interface of Ca0.5Pb0.5Zr0.25Hf0.75O3 with SrZrO3 grown on La0.5Bi0.5Sc0.5Lu0.5O3(001)
functional: an ML model of a dielectric-dependent hybrid with spin–orbit coupling
remark: this method failed a lab check
Ec(SrZrO3) - Ec(Ca0.5Pb0.5Zr0.25Hf0.75O3): 0.03 eV

GdBiO3 (space group Pnma)
functional: ML-r2SCAN
me*: 1.09 m_0

triclinic La6PtZn2 (space group P1)
functional: ML-r2SCAN
elastic shear modulus: 12.7 GPa

Li2MgZnP2 (space group I-42d)
functional: ML-r2SCAN
me*: 0.38 m_0

rhombohedral CaF6Ti (space group R-3)
functional: ML-r2SCAN
me*: 20.5 m_0

HgCd2Se3 (space group Cc)
functional: ML-r2SCAN+rVV10
K0: 54 GPa

rhombohedral Ga2S5Zn2 (space group R3m)
functional: ML-r2SCAN+rVV10
E_form: -0.77 eV atom⁻¹

Sc2Ga2FeGe3 (space group R3)
functional: ML-PBEsol
elastic shear modulus: 51 GPa

Sb(0001) deposited on HfSiO4(100)
functional: ML-r2SCAN+rVV10 with HSE06 band edges
n-type Schottky barrier: 2.67 eV

Cr18P12O35 (space group R3m), neutral O vacancy, O-rich
functional: ML-r2SCAN
formation enthalpy: 3.86 eV

AlHfLaOx glass (Al:Hf:La = 71:25:4)
functional: ML-r2SCAN+rVV10
remark: a learned potential made the glass
elastic modulus (E): 148 GPa

triclinic Na2O9Ti4 (space group P-1), N_{O}
functional: ML-HSE06
remark: further charges may be stable
ε(-/0) − Ev: 1.88 eV

hexagonal RbTaTe6W2 (space group P-62m)
functional: ML-r2SCAN+rVV10
elastic shear modulus: 18.4 GPa

tetragonal GeMo3 (space group P4_2/n), one germanium and one molybdenum atom with their lattice sites swapped, charge: 0
functional: ML-r2SCAN
antisite pair formation energy (nearby sites): 2.67 eV

cubic Au2MoO9PtTi2 (space group Pm-3m)
functional: ML-r2SCAN
estimated electronic band gap: 0.12 eV

Ca5Tl20GaSnP6 (space group Fm-3m), (111) surface
functional: ML-r2SCAN
work function Φ: 3.69 eV

MgGa2GeP4 (space group Pc)
functional: ML-r2SCAN
elastic shear modulus: 44.4 GPa

monoclinic O8P2RaSi (space group P2_1/c), temperature: 300
functional: ML-r2SCAN
isotropic average of the lattice thermal conductivity tensor at 300 K without isotopic disorder (phonon Boltzmann equation, r2SCAN meta-GGA): 2.59 W/m-K

tetragonal AsMnPd4Pt (space group P4/mmm)
functional: ML-r2SCAN
estimated electronic band gap: 0.00 eV

orthorhombic AlAs2Se6Zn (space group P2_12_12_1)
functional: ML-r2SCAN+rVV10
isotropic average of the lattice thermal conductivity tensor at 300 K without isotopic disorder (phonon Boltzmann equation, r2SCAN meta-GGA): 0.88 W/m-K

orthorhombic ordered Ba0.25Sr0.75O (space group Cmmm), N_{O}
functional: ML-HSE06
remark: further charges may be stable
ε(-/0) − Ev: 2.36 eV

Si-Al-Ti-O-N glass (cation ratio Si:Al:Ti = 68:28:4, N/(N+O) = 0.18)
functional: ML-HSE06
remark: a learned potential made the glass
estimated E_gap (incl. tail states): 3.84 eV

stack with a mixed oxide of indium (75%) and thallium (25%) between amorphous SiO2 and amorphous HfO2
functional: ML-r2SCAN
remark: a learned potential made the glass; this method failed a lab check; the HfO2 is largely crystalline
change in threshold voltage: -0.507 V

NbZrLaOx glass (Nb:Zr:La = 46:35:19)
functional: ML-r2SCAN+rVV10
remark: a learned potential made the glass
per-atom formation energy: -3.32 eV atom⁻¹